Estimates, from a fitted model

# ML-estimated fundamental band gap [electronvolts]; ML-estimated ΔH_f [eV per atom]; ML-estimated shear modulus μ [GPa]; ML-estimated atomic volume [Å³]
I3Au 1.00 -0.06 6.9 37.5
Cs$_{0.02}$Rb$_{1.98}$CuCl$_2$Br$_2$ 1.84 -1.56 6.7 30.7
silver copper bismuth selenide Ag$_{0.21}$Cu$_{0.21}$Bi$_2$Se$_3$ 0.64 -0.31 16 27.6
AlBi2BrO5 2.94 -1.72 34 15.68
hafnium zirconium sulfide Hf$_{0.6}$Zr$_{0.4}$S$_2$ 1.79 -1.77 26 22.5
indium aluminum nitride In$_{0.8}$Al$_{0.2}$N 1.63 -0.38 67 14.23
Hf3 K4 Se15 1.90 -1.10 13 28.0
La0.6Tm0.4PO4 7.98 -3.40 56 12.43
Ag1.98H0.02BrNO3 3.01 -0.24 7.6 16.09
Pt1 S1 Se1 0.85 -0.38 32 19.34
Cu1 Ge1 K1 Se3 1.52 -0.66 13 26.0
Si1 Te4 Tl2 Zn1 1.03 -0.34 12 30.1
Ca2 O6 Te1 Zn1 4.27 -2.37 64 11.79
lutetium ytterbium vanadium oxide Lu$_{0.17}$Yb$_{0.83}$VO$_4$ 3.73 -3.15 56 12.91
K2 Se1 Te3 Zn3 (Ibam) 2.49 -0.88 13 29.7
ruthenium germanide RuGe$_4$ 0.32 -0.17 66 16.98